Approximate values: calculated results with some random noise added.

The approximate r2SCAN meta-GGA value of the energy of the lowest-lying structure found with net charge -1 and pair distance 4.6 Å, referenced to the closest pair for a pair made of B on the Si site and Sn on the Ge site in zinc-blende SiGe (ordered alloy structure) (remark: B_Si–Sn_Ge(-1) can rearrange into a lower defect) is about 0.0 eV.
The predicted interfacial work of separation for I41/amd Sn(110) on Fd-3m Ge(100) (remark: this method failed a lab check: work of separation), using approximate r2SCAN+rVV10, is about 1.5 J/m².
Going by approximate HSE06 hybrid DFT, the binding energy of the complex ((Sr_Hf–Y_Hf)•• from Sr_Hf•• + Y_Hf×, positive means attraction) for Sr on Hf's site next to Y on Hf's site in HfO2 (Pca21) (remark: the host may rearrange around Sr_Hf–Y_Hf(+2); the host may rearrange around Sr_Hf(+2)) should be 0.27 eV.
The approximate r2SCAN+rVV10 functional places the interfacial work of separation for the AlB2-type YSi2 (11-20)/orthorhombic YF3 (101) interface (remark: this method failed a lab check: work of separation) at about 1.0 J/m².
The approximate r2SCAN meta-GGA value of the unrelaxed work of separation for the a-HfSiO4/Ti3Hf interface (remark: a learned potential made the glass) is about 3.60 J/m².
